compound; space group; system; functional; median group speed of heat-conducting phonon modes [km s⁻¹]
K3Y3US8; R-3m; 300 K; ML-r2SCAN+rVV10; 2.3
Ag2CdSiSe3S; Cm; at 300 K; ML-r2SCAN; 1.4
La4NO3Cl3; P3c1; 300 K; ML-r2SCAN; 2.2
Mg4TeSeSO; Cm; at 300 K; ML-r2SCAN+rVV10; 2.4
KYMo2O8; C2/c; 300 K; ML-r2SCAN; 2.3
BaLiCrSe3; P21/m; 300 K; ML-r2SCAN; 2.0
Th8UV4Os3O24; P1; 300 K; ML-r2SCAN; 2.5
Zn2Sc2O5; R3m; 300 K; ML-r2SCAN; 3.3
TlP3O8; P21/m; 300 K; ML-r2SCAN; 1.5
Cs9RaY9U2S24; P-1; 300 K; ML-r2SCAN+rVV10; 1.9
Ra3TaAs3O; Pnma; 300 K; ML-r2SCAN+rVV10; 1.4
NaAgAl2S4; Pc; 300 K; ML-r2SCAN; 2.0
Y2VO4(AsO4); P2; 300 K; ML-r2SCAN; 3.0
MgInIrO4; P-1; 300 K; ML-r2SCAN; 2.9
LaGdAl2O6; R32; 300 K; ML-r2SCAN+U; 3.3
Zn4Sn3MoO8; Pnma; 300 K; ML-r2SCAN; 2.1
K2Mn3Se4; Ibam; at 300 K; ML-r2SCAN+rVV10; 1.7
SrGaAsO; P63mc; 300 K; ML-r2SCAN; 2.3
Mg8MnCu7F48; R-3; 300 K; ML-r2SCAN; 3.0
NH4WCl6; C2/c; 300 K; ML-r2SCAN+U+rVV10; 1.7
Cu6SiWS8; P63mc; 300 K; ML-r2SCAN; 2.3
KDyS2; R-3m; 300 K; ML-r2SCAN+rVV10; 2.2
chromium(VI) oxide; P21/m; 300 K; ML-r2SCAN+rVV10; 2.9
PrScPtO5; Pnma; 300 K; ML-r2SCAN; 2.9
Ca6ZrS8; Fm-3m; 300 K; ML-r2SCAN+rVV10; 3.1
selenium trioxide; R3c; 300 K; ML-r2SCAN; 2.9
CuScSe2; C2/m; 300 K; ML-r2SCAN+rVV10; 2.3
RhSbO4; Cmcm; 300 K; ML-r2SCAN; 3.6
In4P2S9; P-3c1; 300 K; ML-r2SCAN; 2.0
RuTeS; P213; at 300 K; ML-r2SCAN; 3.2
cobalt fluoride; P21/c; 300 K; ML-r2SCAN+U; 2.7
Ca3MgGe5O14; P321; 300 K; ML-r2SCAN; 2.3